## Mo₃Ge(111) (Pm3̄n) deposited on SnO(001) (P4/nmm)
ML-r2SCAN+rVV10 with HSE06 band edges results
remark: this method failed a lab check
φ_Bn: -0.05 eV

## PrH₂(110) (Fm3̄m) deposited on SrTa₂O₆(100) (Pnma)
ML-r2SCAN+rVV10 with HSE06 band edges results
remark: this method failed a lab check; 4f levels left out
φ_Bn: 0.07 eV

## MoP(0001) (P6̄m2) deposited on Ge(100) (Fd3̄m)
ML-r2SCAN+rVV10 with HSE06 band edges results
remark: this method failed a lab check
φ_Bn: 0.61 eV

## Au(100) (Fm3̄m) deposited on SrZnF₄(001) (I4₁/a)
ML-r2SCAN+rVV10 with HSE06 band edges results
remark: this method failed a lab check
φ_Bn: 2.43 eV

## P63/mmc Be(10-11) on I41/a CaWO4(101)
ML-r2SCAN+rVV10 with HSE06 band edges results
remark: this method failed a lab check
φ_Bn: 1.37 eV

## TiSi₂(111) (Fddd) deposited on Sb₂S₃(100) (Pnma)
ML-r2SCAN+rVV10 with HSE06 band edges results
remark: this method failed a lab check
φ_Bn: 0.55 eV

## P63/mmc Sr(0001) on Fm-3m K2Te(111)
ML-r2SCAN+rVV10 with HSE06 band edges results
remark: this method failed a lab check
φ_Bn: 0.10 eV

## RuAl(110) (Pm3̄m) deposited on MgS(100) (Fm3̄m), fit 2
ML-r2SCAN+rVV10 with HSE06 band edges results
remark: this method failed a lab check
φ_Bn: 1.09 eV

## Co₂MnSi(110) (Fm3̄m) deposited on Si(110) (Fd3̄m)
ML-r2SCAN+rVV10 with HSE06 band edges results
remark: this method failed a lab check
φ_Bn: 0.46 eV

## WN(0001) (P6̄m2) deposited on CaF₂(111) (Fm3̄m), fit 4
ML-r2SCAN+rVV10 with HSE06 band edges results
remark: this method failed a lab check
φ_Bn: 3.16 eV

## P4/mbm Hf3Si2(100) on P63mc CdSe(10-10)
ML-r2SCAN+rVV10 with HSE06 band edges results
remark: this method failed a lab check
φ_Bn: -0.15 eV

## PdCoO₂(011̄2) (R3̄m) deposited on Lu₂O₃(110) (Ia3̄)
ML-r2SCAN+rVV10 with HSE06 band edges results
remark: this method failed a lab check
φ_Bn: 3.21 eV

## V₂AlC(0001) (P6₃/mmc) deposited on Sr₃Sn₂O₇(100) (Cmcm)
ML-r2SCAN+rVV10 with HSE06 band edges results
remark: this method failed a lab check
φ_Bn: -0.18 eV

## LaZn(100) (Pm3̄m) deposited on PdS(100) (P4₂/m)
ML-r2SCAN+rVV10 with HSE06 band edges results
remark: this method failed a lab check
φ_Bn: -0.23 eV

## Cu₃Sn(001) (Pmmn) deposited on PtS(101) (P4₂/mmc)
ML-r2SCAN+rVV10 with HSE06 band edges results
remark: this method failed a lab check
φ_Bn: 0.74 eV

## NiMnSb(110) (F4̄3m) deposited on FeP₂(010) (Pnnm)
ML-r2SCAN+rVV10 with HSE06 band edges results
remark: this method failed a lab check
φ_Bn: 0.33 eV

## Im-3m Cr(100) on Pn-3m SiC2N4(111)
ML-r2SCAN+rVV10 with HSE06 band edges results
remark: this method failed a lab check
φ_Bn: 2.50 eV

## YNi₂(111) (Fd3̄m) deposited on SrCaSi(001) (Pnma)
ML-r2SCAN+rVV10 with HSE06 band edges results
remark: this method failed a lab check
φ_Bn: 0.43 eV

## TaC(100) (Fm3̄m) deposited on Si₃Ge(110) (P4̄m2) [diamond structure (100)]
ML-r2SCAN+rVV10 with HSE06 band edges results
remark: this method failed a lab check
φ_Bn: 0.56 eV

## ZrN(100) (Fm3̄m) deposited on Cu₂O(111) (Pn3̄m)
ML-r2SCAN+rVV10 with HSE06 band edges results
remark: this method failed a lab check
φ_Bn: 0.56 eV

## Pt(111) (Fm3̄m) deposited on Mg₃NF₃(100) (Pm3̄m)
ML-r2SCAN+rVV10 with HSE06 band edges results
remark: this method failed a lab check
φ_Bn: 3.13 eV

## Cmcm LaRh(010) on P-31m BaSb2O6(10-12)
ML-r2SCAN+rVV10 with HSE06 band edges results
remark: this method failed a lab check
φ_Bn: 0.35 eV

## LuMg(110) (Pm3̄m) deposited on SrY₂O₄(001) (Pnma)
ML-r2SCAN+rVV10 with HSE06 band edges results
remark: this method failed a lab check
φ_Bn: 0.71 eV

## CuTe(001) (Pmmn) deposited on NaCl(100) (Fm3̄m)
ML-r2SCAN+rVV10 with HSE06 band edges results
remark: this method failed a lab check
φ_Bn: 3.84 eV

## Fd-3m LuRh2(100) on P63/mmc MoTe2(0001)
ML-r2SCAN+rVV10 with HSE06 band edges results
remark: this method failed a lab check
φ_Bn: 0.45 eV

## Pt(111) (Fm3̄m) deposited on CuAlO₂(112̄0) (R3̄m)
ML-r2SCAN+rVV10 with HSE06 band edges results
remark: this method failed a lab check
φ_Bn: 2.28 eV

## NbRu(101) (P4/mmm) deposited on SrSi₆N₈(110) (Imm2), fit 2
ML-r2SCAN+rVV10 with HSE06 band edges results
remark: this method failed a lab check
φ_Bn: 2.19 eV

## Fe(100) (Im3̄m) deposited on GdTaO₄(001) (P2/c)
ML-r2SCAN+rVV10 with HSE06 band edges results
remark: this method failed a lab check; 4f levels left out
φ_Bn: 1.31 eV

## Fm-3m NdS(100) on P63mc BeO(11-20)
ML-r2SCAN+rVV10 with HSE06 band edges results
remark: this method failed a lab check; 4f levels left out
φ_Bn: 3.54 eV

## Fd-3m LaNi2(100) on Pm-3m BaSnO3(100)
ML-r2SCAN+rVV10 with HSE06 band edges results
remark: this method failed a lab check
φ_Bn: -0.78 eV

## AlB₂(101̄2) (P6/mmm) deposited on La₂SiO₅(101̄) (P2₁/c)
ML-r2SCAN+rVV10 with HSE06 band edges results
remark: this method failed a lab check
φ_Bn: 2.23 eV

## Ti₃Ge(110) (I4̄) deposited on BeTe(110) (F4̄3m)
ML-r2SCAN+rVV10 with HSE06 band edges results
remark: this method failed a lab check
φ_Bn: 1.10 eV